MgIn14SnO24 (P-1) / ML-HSE06 / atomic volume: 12.8 Å3/atom
film of ThTe(111) on MgSe2(100) / ML-r2SCAN+rVV10 / shortest distance across the interface: 2.75 angstrom
SrScPO (Pmc21) / ML-r2SCAN shifted to the HSE06 gap / direct absorption onset at α = 1 μm⁻¹: 2.47 eV
Ag1 Ge1 In1 Te4 (No. 82) / ML-r2SCAN+rVV10 and r2SCAN / maximum harvesting FOM (e31,f)²/(ε_0ε_r): 0.27 GPa